According to ML-r²SCAN+U, BaNiZn$_{2}$F$_{8}$ (P$\bar{1}$) has an estimated least direct gap of 4.61 eV.

At the ML-hybrid DFT (HSE06) level, Ba4P2RuF10 (C2/c, #15) shows an estimated least direct gap of 2.09 eV.

At the ML-DFT (r2SCAN) level, Na4Hf5O12 (P-3m1) shows an estimated least direct gap of 3.63 eV.

According to ML-r²SCAN+rVV10, Na$_{3}$PoCl$_{6}$ (R$\bar{3}$) has an estimated least direct gap of 2.27 eV.